None of the values below was calculated or measured; each is a machine-learned estimate of what the named method would yield. Some random noise has been added.

With the ML-estimated HSE06 functional, the neutral-pair binding energy (positive when the pair is more stable than its separate neutral parts) for a pair of adjacent defects in HfSiO4 comprising the B interstitial and the Ta-on-Si substitution works out to about 0.81 eV.
[ML-estimated HSE06] The complex binding energy (sum of the two neutral formation energies minus that of the neutral pair) for the 1NN complex of the Co_i defect with an extra F atom between lattice sites in cubic BN is 4.5 eV.
Q: What is the ML-estimated r2SCAN+rVV10 relaxed separation energy per unit area for Mo(110) on Sr-ended orthorhombic perovskite-type SrZrO3(101) with 10.4 atoms of Cr per square nanometre between them (remark: this method failed a lab check: a work of adhesion's change between two substrates)? A: 2.08 J/m².
In ML-estimated r2SCAN+rVV10, the work of separation (relaxed, with the impurity staying on whichever surface gives the lower energy) associated with the Ni(001)/baddeleyite-type ZrO2(-111) boundary decorated with F at an areal density of 4.5 nm^-2 (remark: this method failed a lab check: a work of adhesion's change between two substrates) is about 1.4 J/m².
The table lists the ML-estimated r2SCAN segregation energy (negative when the best interface site is more stable than a site inside the semiconductor) for Te substituting for Ge at an interface site in the ErSi/Ge(001) stack (remark: an idealized interface) as -2.1 eV.
Based on ML-estimated HSE06, the neutral-pair binding energy (positive when the pair is more stable than its separate neutral parts) for the Mo_i defect adjacent to the As-on-In substitution in zinc-blende InP is estimated at about 1.9 eV.
Method: ML-estimated HSE06; property: neutral-pair binding energy (positive when the pair is more stable than its separate neutral parts); structure: a complex of the Cr interstitial and substitutional In on the Ge site at nearest-neighbour separation in SiGe, ordered as zinc blende (the real alloy is random); value: 1.2 eV.
Our ML-estimated HSE06 estimate of the neutral-pair binding energy (positive when the pair is more stable than its separate neutral parts) for a complex of an added Al atom on top of the layer and F on the Mo sublattice at nearest-neighbour separation in monolayer MoTe2 is 3.6 eV.
Note on a layer of Pt(111) on a substrate of rutile-type TiO2(110) with 6.5e14 atoms/cm² of Al sandwiched between them (remark: this method failed a lab check: a work of adhesion's change between two substrates): relaxed interfacial work of separation with ML-estimated r2SCAN+rVV10 is 2.7 J/m².
System: the nearest-neighbour pair of the Cr_i defect and Sc at an interstitial site in MgO; functional: ML-estimated HSE06; pair binding strength (energy by which the neutral pair lies below its separate neutral constituents): 4.3 eV.
Within the ML-estimated HSE06 approximation, the pair binding energy for In substituting for Mg with the Mn_Mg substitutional defect as its nearest neighbour in MgO (remark: all defects neutral) takes the value about 1.0 eV.
Checked the ML-estimated HSE06 interstitial binding energy (relative to the existing neutral cluster and a distant neutral interstitial, positive if bound) for a single Pd interstitial added to a single N2V defect in Si (Fd-3m) and got 2.8 eV.
